Crystal & Space group & System & Functional & Remark & Result \\
\hline
amorphous Si–Te–Se–S (14 at.% Si, 39 at.% Te, 39 at.% Se and 8 at.% S) & - & - & ML-HSE & a learned potential made the glass & estimated energy gap excluding band tails 1.75 eV \\
amorphous SiO$_{2}$–HfO$_{2}$ dielectric stack incorporating a layer of V–Tm–O with cation fractions of 75% V and 25% Tm & - & - & ML-r²SCAN & a learned potential made the glass; this method failed a lab check; the HfO2 is largely crystalline & threshold-voltage change (ΔV$_{TH}$) -0.159 V \\
Ca$_{2}$GaSbN$_{4}$(110) surface & P2$_{1}$, #4 & - & an ML model of the study of adsorption in HSE06+D4 (starting from r²SCAN+rVV10's structures) & - & oxygen adsorption energy E$_{ads}$ at the HSE06-D4 level 1.18 eV \\
crystalline Ti$_{3}$HfN$_{4}$ in contact with a-ZrO$_{2}$ & - & - & ML-r²SCAN & a learned potential made the glass; this method failed a lab check & effective workfunction Φ$_{eff}$ 3.60 eV \\
CaFe2O4-type strontium scandate & - & dysprosium substituting for strontium, in the growth that favours it most & ML-r²SCAN with HSE06 band edges & further charges may be stable & defect formation enthalpy with the Fermi energy at midgap -1.33 eV \\
crystalline Ta$_{3}$Zn in contact with a-SiO$_{2}$ & - & - & ML-r²SCAN & a learned potential made the glass & work per unit area to separate the interface without relaxation 2.38 J/m^2 \\
BaO(001)/TiAl(101) interface & - & - & ML-r²SCAN+rVV10 & this method failed a lab check & ideal work of separation 1.20 J/m^2 \\
P42/mnm MgH2(100) on Fm-3m HoTe(100) & - & - & ML-r²SCAN+rVV10 & this method failed a lab check & ideal work of separation 0.78 J/m^2 \\
Ba2LaF8 & I4/mmm & - & ML-r²SCAN & - & unscreened plasma frequency 0.64 eV \\
bcc elemental tantalum & - & single rhodium impurity atom & ML-r²SCAN & - & solution energy relative to the elemental solute -1.49 eV \\
CaCo$_{2}$SiC & Cmcm, #63 & - & ML-r²SCAN & - & estimated band-gap energy 0.00 eV \\
Zn$_{3}$AlAs$_{3}$ & P6$_{3}$mc, #186 & zinc on the aluminum site, in the growth that favours it most & ML-r²SCAN+rVV10 with HSE06 band edges & further charges may be stable & defect formation enthalpy with the Fermi energy at midgap -0.22 eV \\
amorphous SmTaO4 on GaAs & - & - & ML-r²SCAN with hybrid band edges & a learned potential made the glass; this method failed a lab check; 4f levels left out & conduction band offset (CBO, the insulator minus the semiconductor) 1.71 eV \\
NiPdPt & Cmcm, #63 & - & ML-DFT-LDA & - & G-modulus 87 GPa \\
Sc$_{3}$Bi$_{2}$Se & P-3m1, #164 & - & ML-HSE & - & estimated band-gap energy 0.00 eV \\
tetragonal CuGaS$_{2}$(110)/cubic SrS(100) heterostructure, fit 2 & - & - & ML-r²SCAN+rVV10 with HSE06 band edges & - & valence band offset ΔE$_{v}$ (positive if lower in the substrate) 0.82 eV \\